Crystal & Space group & System & Method & Remark & Formation energy with the Fermi level at midgap [eV] \\
\hline
ordered BeGeAs$_{1.5}$Sb$_{0.5}$ & C2 & As on the Sb site ($\mathrm{As_{Sb}}$), growth conditions most conducive to defect formation & ML-r2SCAN with HSE06 band edges & further charges may be stable & -0.1 \\